Predictions of a model fitted to DFT for materials that may not exist

ErPdSb [F-43m] (at 300 K) was studied in ML-r²SCAN, where its four phonon percent of heat carrying phonons scattering equals 8.